ML estimates for known or invented materials:

crystal; theory; remark; estimated Tauc band gap [eV]
amorphous Ta0.53Si0.36Ti0.11O2.265; ML-r2SCAN with HSE06's shift; "a learned potential made the glass; this method failed a lab check"; 4.68